Properties predicted by machine learning:

tetragonal Pd4PtSr2Zn3 (P-4m2) was studied in ML-r2SCAN, where its volume equals 19.3 Å³/atom. triclinic Hf4Mo3Na8O18S6Te (P-1) was studied in ML-r2SCAN, where its volume equals 14.7 Å³/atom.